Output of a DFT surrogate (not calculations)

- sodium indium neptunium sulfide (Na4In3NpS8) (space group Cmc2_1): ML-r2SCAN meta-GGA electron effective mass 0.38 mₑ
- NdPS (space group Pnma), Br_S defect, in the growth regime where the defect forms most readily: ML-r2SCAN with HSE06 band edges (remark: further charges may be stable) E_form (EF at midgap) -0.22 eV
- a-Y2O3-TiO2-Ga2O3 (molar ratio 84.8:9.5:5.7): ML-r2SCAN+rVV10 (remark: a learned potential made the glass) ΔE_form -3.71 eV per atom
- Ge2Bi2TeSe2S2 (space group P-3m1): ML-HSE06+D3 predicted band gap Eg 0.71 eV
- LaGa2/diamond(001) contact: ML-r2SCAN with HSE06 band edges (remark: this method failed a lab check) Schottky barrier height for electrons 4.24 eV
- Cu2ZnSnSe3S (space group Pc), (010) slab: ML-r2SCAN meta-GGA ionization potential (IP) 5.18 eV
- PbBiScZrO6 (space group C2/m): ML-DFT-LDA ε(0) 62.0
- HfCuAsO5 (space group P2_12_12_1): ML-r2SCAN meta-GGA formation energy per atom -2.01 eV per atom
- Ta6Nb5Rh (space group Immm): ML-r2SCAN meta-GGA formation energy per atom -0.12 eV per atom
- β-Al1.25In0.5Ga0.25O3/β-(AlxIn1−x)2O3 (x = 0.75) heterojunction on a (010) β-Al0.5Ga1.5O3 substrate: an ML model of a dielectric-dependent hybrid with spin–orbit coupling (remark: this method failed a lab check) conduction band offset of β-Al1.5In0.5O3 with respect to β-Al1.25In0.5Ga0.25O3 0.44 eV
- Mg2GeO4 (space group Pnma), Al on Ge's site: an ML model of the study of a defect (r2SCAN, against HSE06's band edges, with one trapped carrier's self-interaction removed) (remark: further charges may be stable) energy of formation of the defect with the Fermi energy at the gap centre, in the growth limit that favours it 1.02 eV
- Co(0001)/MoS2 monolayer: ML-r2SCAN+rVV10 with HSE06 band edges (remark: this method failed a lab check) Schottky barrier height for electrons 0.68 eV
- titanium indium boride (Ti2In2B3) (space group R-3m): ML-r2SCAN+rVV10 K0 137 GPa
- SrGeSe3 (space group Cmce), absolute temperature 300 K: ML-r2SCAN+rVV10 κL (isotopically pure) 0.72 W m-1 K-1
- P-6m2 ZrTe(10-10) on P2_12_12_1 GeF2(011): ML-r2SCAN+rVV10 with HSE06 band edges (remark: this method failed a lab check) Schottky barrier height for electrons 2.80 eV
- cesium aluminum oxide (CsAlO2) (space group R-3c), (01-12) slab: ML-r2SCAN+rVV10 ionization potential (IP) 3.31 eV